Machine-learning estimates, not calculations

At the ML-HSE06 level, Mg on Hf's site next to interstitial O in monoclinic HfO2 (P21/c) (remark: shallow levels aren't counted) shows a (4−/2−) defect level above the top of the valence band of 3.04 eV.

According to ML-HSE06, a hafnium–molybdenum defect pair (HfGa–MoGa) in monoclinic gallium oxide (remark: shallow levels aren't counted) has a (2+/3+) defect level above the top of the valence band of 1.69 eV.

At the surrogate HSE06 level, a silver–nickel defect pair (Ag_Si–Niᵢ) in silicon-I (remark: shallow levels aren't counted) shows a (−/0) defect level above the top of the valence band of 0.69 eV.

According to ML-predicted HSE06, an aluminum–gold defect pair (AlSi–AuC) in 4H-silicon carbide (remark: shallow levels aren't counted) has a (0/+) defect level above the top of the valence band of 0.65 eV.

At the estimated HSE06 level, an aluminum–oxygen defect pair (Al_Zr–Oᵢ) in m-zirconia (remark: shallow levels aren't counted) shows a (3−/−) defect level above the top of the valence band of 2.73 eV.